Machine-learning estimates for possibly hypothetical materials.

Ag2ZnSiSe4 (I-4), (114) surface / ML-r2SCAN+rVV10 / surface energy γ: 0.57 J m-2
monoclinic Sc2VSn4OsRh12 (P2/m) / ML-r2SCAN / ω_p: 2.46 eV
tetragonal zinc silicon arsenide (P-42c) / ML-r2SCAN+rVV10 / bulk modulus K: 80 GPa
ML SnO on a VTe2 electrode / ML-r2SCAN+rVV10 / unrelaxed separation energy per unit area: 0.23 J m-2
RbSc3F10 (Pmma) / ML-r2SCAN / formation energy: -3.92 eV per atom
Ba2MgSc6Pt9 (R3m) / ML-r2SCAN / formation energy: -1.14 eV per atom
Hf2ZrO6 (C2/c), (31-1) surface / ML-r2SCAN / valence band maximum below the vacuum level: 6.99 eV
rhombohedral SnCd2As2S (R3) / ML-r2SCAN+rVV10 / shear modulus μ: 20.7 GPa
rhombohedral CuPbF6 (R-3) / ML-HSE06 / predicted electronic band gap: 2.82 eV
In0.875Ga0.125P/In0.9375Al0.0625P heterojunction on InP(001) / ML-HSE06 + SOC (remark: this method failed a lab check) / barrier height for electrons going from In0.875Ga0.125P to In0.9375Al0.0625P: 0.07 eV
Ta2AgF12 (2L) / ML-r2SCAN+rVV10 (remark: this method failed a lab check) / reversible work of separation per unit interface area: 0.259 J m-2
cubic BaPt4Ge12 (Im-3), (Ge_Pt + Pt_Ge) defect complex, charge: 0 / ML-r2SCAN / energy required to interchange two atoms on nearby lattice sites: 1.39 eV
monoclinic calcium peroxide (C2/c) / ML-r2SCAN / optical permittivity ε_opt: 3.25
trigonal K2CeFe2O6 (P-3m1) / ML-HSE06 / predicted electronic band gap: 3.35 eV
Y3Cu4 (Cmcm) / ML-r2SCAN / bulk resistivity at room temperature: 60 μΩ-cm
BaSr6Bi2Te4Se5 (P3) / ML-r2SCAN+rVV10 / hole eff. mass: 0.89 m_0
S77As16Ge7 glass / ML-r2SCAN+rVV10 (remark: a learned potential made the glass) / ΔE_f: -0.04 eV per atom
cubic Sb6Te13 (Pm-3n) / ML-r2SCAN / bulk modulus K: 37.9 GPa
(0001) rhombohedral gallium(II) sulfide surface (R-3m) / ML-r2SCAN+rVV10 / valence band maximum below the vacuum level: 6.19 eV
B2O3-Ta2O5 glass (27 mol% Ta2O5, balance B2O3) / ML-r2SCAN with HSE06's shift (remark: a learned potential made the glass; this method failed a lab check) / predicted Tauc-plot optical bandgap: 5.21 eV
monoclinic CsCaVO4 (P2_1/m), carbon substitutional on oxygen, in the growth limit that most favours this defect / ML-r2SCAN with HSE06 band edges (remark: further charges may be stable) / defect formation energy at mid-gap: 4.27 eV
CaSn3O4 (P-62c), neutral O vacancy, O-rich / ML-HSE06 / formation energy E_f: 4.04 eV
(102) tetragonal ScVN surface (P4/nmm) / ML-r2SCAN / surface energy γ: 1.90 J m-2
Te91Si9 glass / ML-r2SCAN+rVV10 (remark: a learned potential made the glass) / elastic modulus: 18.3 GPa